- monolayer ZrS3 on Au(111): ML-r2SCAN+rVV10 with HSE06 band edges (remark: this method failed a lab check) electron barrier 0.16 eV
- 1L-MoTe2/gold (100): ML-r2SCAN+rVV10 with HSE06 band edges (remark: this method failed a lab check) electron barrier 0.65 eV
- 1L-SnO/HfSiS: ML-r2SCAN+rVV10 with HSE06 band edges (remark: this method failed a lab check) electron barrier 2.50 eV
- 1L-antimonene/titanium diselenide: ML-r2SCAN+rVV10 with HSE06 band edges (remark: this method failed a lab check) electron barrier 1.59 eV